Surrogate-model predictions

Compound & Symmetry & Case & Method & Remark & Result \\
\hline
sapphire (Al2O3) & - & complex of substitutional silicon on the aluminum sublattice and a manganese interstitial & ML-HSE06 & shallow levels aren't counted & transition level above valence band (+4/+3) 1.33 eV \\
monoclinic ZrO2 & - & Na on Zr's site next to Sc on Zr's site & surrogate HSE06 & shallow levels aren't counted & transition level above valence band (-2/-4) 1.97 eV \\
polar orthorhombic HfO2 & - & nearest-neighbour configuration of a single O interstitial and interstitial Cu & surrogate HSE06 & shallow levels aren't counted & (+2/0) level measured from the valence band maximum 1.9 eV \\
anatase TiO2 & - & Hf_int, q = +2 & ML-r2SCAN & - & diffusion barrier 1.69 eV \\
zinc-blende GaSb & - & Be_Ga-Na_Ga complex & ML-predicted HSE06 & shallow levels aren't counted & energy of the 0/-1 transition above the valence band top 0.1 eV \\
alpha-quartz SiO2 & P3221 & one Ca atom in place of a host Si atom in the first coordination shell of Zr on the Si sublattice & ML-estimated HSE06 & - & binding energy (positive if they attract) (Ca_Si(-1) + Zr_Si(0) → Ca_Si–Zr_Si(-1)) 0.48 eV \\
β-Ga2O3 & - & Mo_Ga-Si_Ga complex & surrogate HSE06 & shallow levels aren't counted & location of ε(+2/+1) above the valence band edge 2.81 eV \\
wurtzite ZnO & - & Cl_O-La_Zn pair & ML-predicted HSE06 & - & binding energy with pair and constituents neutral -0.58 eV \\